Machine-learning estimates, not calculations

| compound | case | functional | remark | result |
|---|---|---|---|---|
| polar orthorhombic HfO2 | 1NN complex of the Sr-on-Hf substitution with Mn on the Hf sublattice | ML-HSE06 | shallow levels aren't counted | transition level above valence band (-4/-5) 5.25 eV |
| rutile GeO2 | complex of substitutional C on the O sublattice and a Sn atom occupying a Ge site | ML-HSE06 | shallow levels aren't counted | transition level for -1/-2 relative to the VBM 3.17 eV |